Estimated by a model fitted to DFT

{"compound": "zinc-blende SiC", "system": "Pt_C-S_C pair", "method": "ML-HSE06", "remark": "shallow levels aren't counted", "+1/0 level relative to the VBM [eV]": 1.49}
{"compound": "hafnon, HfSiO4", "system": "nearest-neighbor pair of Si substituting for Hf and a C atom occupying an O site", "method": "estimated HSE06", "remark": "shallow levels aren't counted", "+4/+2 level relative to the VBM [eV]": 2.41}
{"compound": "α-quartz SiO2", "system": "complex of magnesium substituting for silicon and selenium on the oxygen site", "method": "ML-estimated HSE06", "remark": "shallow levels aren't counted", "ε(0/-1) above the valence band maximum [eV]": 4}
{"compound": "cubic ZnS", "system": "Br on S's site next to a vacancy of Zn", "method": "surrogate HSE06", "remark": "shallow levels aren't counted", "+1/-1 charge-state transition energy above the VBM [eV]": 0.58}
{"compound": "zinc-blende GaP", "system": "extra Be atom between lattice sites and the As_P substitutional defect side by side", "method": "estimated HSE06", "remark": "shallow levels aren't counted", "thermodynamic +2/0 level above the valence band [eV]": 1.17}
{"compound": "monoclinic ZrO2", "system": "Si_Zr-N_i pair", "method": "ML-estimated HSE06", "remark": "shallow levels aren't counted", "ε(+2/+1) referenced to the valence band edge [eV]": 2.21}
{"compound": "HfZrO4", "space_group": "Pc", "system": "complex of C in place of one Hf atom and an In_Hf substitution, an ordered alloy", "method": "ML-HSE06", "remark": "shallow levels aren't counted", "+1/0 thermodynamic level (from VBM) [eV]": 0.97}
{"compound": "α-Al2O3", "system": "B on the Al site next to a Fe atom occupying an Al site", "method": "estimated HSE06", "remark": "shallow levels aren't counted", "position of the +3/+2 level above the VBM [eV]": 0.15}